Ag2GeSnS4 in P63/mmc by ML-r2SCAN meta-GGA → average linear thermal expansivity at room temperature 17.6 10⁻⁶/K